Surrogate-model predictions for materials that may not exist (not simulated directly).

ML-r2SCAN with HSE06 band edges run on film of Mo3Ga on CdTe(001) (remark: this method failed a lab check) finished: electron barrier = 0.53 eV